MgCaSi4O10 (P4/ncc, #130), neutral V_{Si} center, Si-rich by ML-DFT-r2SCAN → change in total magnetic moment 0.16 μ_B
D03 W3Ta, neutral V_{W} center, W-rich by ML-DFT-r2SCAN → change in total magnetic moment 0.00 μ_B
Ni2La5Si3 (Cmcm, #63), neutral V_{Ni} center, Ni-rich by ML-DFT-r2SCAN → change in total magnetic moment 0.01 μ_B
La21W8C12Bi7 (Fm-3m, #225), neutral V_{W} center, W-rich by ML-DFT-r2SCAN → change in total magnetic moment 0.01 μ_B
gallium phosphide (GaP) (F-43m, #216), neutral V_{Ga} center, Ga-rich by ML-DFT-r2SCAN → change in total magnetic moment 2.26 μ_B
V2CoS4 (C2/m, #12), neutral v_{V} center, V-rich by ML-DFT-r2SCAN → change in total magnetic moment 0.99 μ_B
Cr3NiSr2 (P-62m, #189), neutral V_{Ni} center, Ni-rich by ML-DFT-r2SCAN → change in total magnetic moment 0.27 μ_B
RhAl2La3O9 (P-3m1, #164), neutral V_{O} center, O-rich by ML-DFT-r2SCAN → change in total magnetic moment 0.00 μ_B
TiAs (I41md), neutral Ti vacancy, Ti-rich by ML-DFT-r2SCAN → change in total magnetic moment 0.00 μ_B
BaAu2(SO4)4 (C2/m), neutral Au vacancy, Au-rich by ML-DFT-r2SCAN → change in total magnetic moment 1.04 μ_B
La3CF5 (C2/c, #15), neutral V_{F} center, F-rich by ML-DFT-r2SCAN → change in total magnetic moment 1.04 μ_B
ScAl3O6 (P-1), neutral Al vacancy, Al-rich by ML-DFT-r2SCAN → change in total magnetic moment 1.71 μ_B
AuCa3N (Pnma, #62), neutral V_{Ca} center, Ca-rich by ML-DFT-r2SCAN → change in total magnetic moment 0.00 μ_B
Nd6Ge4O17 (P2/c, #13), neutral V_{Ge} center, Ge-rich by ML-DFT-r2SCAN (remark: 4f moments left out) → change in total magnetic moment 0.01 μ_B
ScFe3B4 (Pm), neutral B vacancy, B-rich by ML-DFT-r2SCAN → change in total magnetic moment 0.46 μ_B
W2AcLiO8 (P-1, #2), neutral V_{Ac} center, Ac-rich by ML-DFT-r2SCAN → change in total magnetic moment 1.01 μ_B
ZnCuPd2 (P4/mmm, #123), neutral V_{Zn} center, Zn-rich by ML-DFT-r2SCAN → change in total magnetic moment 0.00 μ_B
Sr2ZrO4 (Pbam), neutral Zr vacancy, Zr-rich by ML-DFT-r2SCAN → change in total magnetic moment 1.57 μ_B
HfRh3B (Pm-3m), neutral Rh vacancy, Rh-rich by ML-DFT-r2SCAN → change in total magnetic moment 0.00 μ_B
magnesium tantalate (MgTa2O6) (P4_2/mnm, #136), neutral V_{Ta} center, Ta-rich by ML-DFT-r2SCAN → change in total magnetic moment 1.13 μ_B
barium disilicate (BaSi2O5) (Cmce, #64), neutral V_{Si} center, Si-rich by ML-DFT-r2SCAN → change in total magnetic moment 0.00 μ_B
IrSrO3 (C2/m, #12), neutral V_{Sr} center, Sr-rich by ML-DFT-r2SCAN → change in total magnetic moment 0.27 μ_B
Rh3TiNi2 (Fd-3m), neutral Ti vacancy, Ti-rich by ML-DFT-r2SCAN → change in total magnetic moment 1.29 μ_B
YVB4 (Pbam), neutral B vacancy, B-rich by ML-DFT-r2SCAN → change in total magnetic moment 0.00 μ_B